Estimates from a network trained on simulations for known or invented materials (not simulated directly):

compound & space group & functional & G [GPa] \\
\hline
Ca2La5AsPd2Pt & P63/mmc & ML-r2SCAN meta-GGA & 16.6 \\
Al7Ga3Mo2 & Pmmn, no. 59 & ML-r2SCAN meta-GGA & 97 \\
In6Ag7 & R-3m, no. 166 & ML-r2SCAN+rVV10 & 20.9 \\
Fe3MgO4 & P2/m, no. 10 & ML-r2SCAN+U & 75 \\
NaRbTeSe2 & P-1, no. 2 & ML-r2SCAN+rVV10 & 10.5 \\
MoDy2O6 & P21/c, no. 14 & ML-r2SCAN meta-GGA & 56 \\
InAu2Cu7 & P4/mmm, no. 123 & ML-r2SCAN+rVV10 & 34.9 \\
ZrReP & P-3m1 & ML-r2SCAN meta-GGA & 99 \\